Approximate values: calculated results with some random noise added.

The approximate r2SCAN+rVV10 with HSE06 band edges CBO (Mo$_{0.5}$W$_{0.5}$Te$_{2}$ − PtTe$_{2}$) for a Mo$_{0.5}$W$_{0.5}$Te$_{2}$/PtTe$_{2}$ van der Waals heterostructure is about 0.12 eV.
Based on approximate r2SCAN+rVV10 with HSE06 band edges, the CBO (MgCl$_{2}$ − HfS$_{2}$) for a MgCl$_{2}$/HfS$_{2}$ van der Waals heterostructure is estimated at about 2.85 eV.
For a SbI$_{3}$/phosphorene van der Waals heterostructure, approximate r2SCAN+rVV10 with HSE06 band edges gives the CBO (SbI$_{3}$ − phosphorene) as -0.47 eV.
Density functional theory with approximate r2SCAN+rVV10 with HSE06 band edges puts the CBO (HfNI − WTeS) for a HfNI/WTeS van der Waals heterostructure at 0.59 eV.
Property: CBO (WSeS − ZrSe$_{3}$); system: WSeS on ZrSe3; approximate r2SCAN+rVV10 with HSE06 band edges value: 0.80 eV.
With approximate r2SCAN+rVV10 with HSE06 band edges, the CBO (InSe − WSe$_{2}$) for an InSe/WSe$_{2}$ van der Waals heterostructure is about -0.8 eV.
Q: What is the approximate r2SCAN+rVV10 with HSE06 band edges CBO (MoS$_{2}$ − WS$_{2}$) for a MoS$_{2}$/WS$_{2}$ van der Waals heterostructure? A: -0.2 eV.
We report the approximate r2SCAN+rVV10 with HSE06 band edges CBO (MoTeS − HfSe$_{2}$) for a MoTeS/HfSe$_{2}$ van der Waals heterostructure as 0.2 eV.
Entry for a WSTe/MoTeSe van der Waals heterostructure: approximate r2SCAN+rVV10 with HSE06 band edges CBO (WSTe − MoTeSe) = 1.1 eV.
With exchange and correlation described by approximate r2SCAN+rVV10 with HSE06 band edges, the CBO (MoSeTe − PtSTe) for a MoSeTe/PtSTe van der Waals heterostructure is about 0.2 eV.
Our approximate r2SCAN+rVV10 with HSE06 band edges estimate of the CBO (GaGeTe − In$_{2}$Se$_{3}$-oct) for a GaGeTe/In2Se3-oct van der Waals heterostructure (remark: unreliable, as it has next to no gap) is about 1.26 eV.
The CBO (Ca(OH)$_{2}$ − Bi$_{2}$Te$_{3}$) obtained with approximate r2SCAN+rVV10 with HSE06 band edges for a Ca(OH)$_{2}$/Bi$_{2}$Te$_{3}$ van der Waals heterostructure is 3.62 eV.
The short answer is that the approximate r2SCAN+rVV10 with HSE06 band edges CBO (Mo$_{0.75}$W$_{0.25}$Te$_{2}$ − InSe) for a Mo$_{0.75}$W$_{0.25}$Te$_{2}$/InSe van der Waals heterostructure is about 0.33 eV.
Note that the approximate r2SCAN+rVV10 with HSE06 band edges CBO (BiBrTe − MoSi$_{2}$N$_{4}$) for a BiBrTe/MoSi$_{2}$N$_{4}$ van der Waals heterostructure is -1.1 eV.
For reference, the approximate r2SCAN+rVV10 with HSE06 band edges CBO (PtS$_{2}$ − MoTeSe) for a PtS$_{2}$/MoTeSe van der Waals heterostructure is about 0.10 eV.
Note that the approximate r2SCAN+rVV10 with HSE06 band edges CBO (Mo$_{0.5}$W$_{0.5}$S$_{2}$ − ZrS$_{2}$) for a Mo$_{0.5}$W$_{0.5}$S$_{2}$/ZrS$_{2}$ van der Waals heterostructure is 0.7 eV.
With the approximate r2SCAN+rVV10 with HSE06 band edges functional, the CBO (PtSeS − PtTeS) for PtSeS on PtTeS works out to 0.47 eV.
The CBO (LaOBr − WSSe) for LaOBr on WSSe, according to approximate r2SCAN+rVV10 with HSE06 band edges, is about 1.0 eV.
